## Rb₃AgTe₂(10-14) surface in R-3c, #167, from the bulk band edges
ML-DFT-HSE06 results
ionization potential: 4.1 eV

## NaTl2Sb15Te8Se16 in P1, (10-1) surface, from the bulk band edges
ML-DFT-r2SCAN results
ionization potential: 4.9 eV

## bixbyite-type Tb₂O₃(110) surface, from the bulk band edges
ML-DFT-r2SCAN results
remark: 4f levels left out
ionization potential: 5.2 eV

## CdAl₂S₄(310) surface in Fd-3m, #227, from the bulk band edges
ML-DFT-r2SCAN results
ionization potential: 6.8 eV